Os4InGa6Si (space group P2_1) / ML-r²SCAN / electronic part of the relative permittivity at the r²SCAN level: 21
ScSbSe3 (space group R3m) / an ML model of an optimally tuned hybrid with spin-orbit coupling / estimated E_gap: 1.1 eV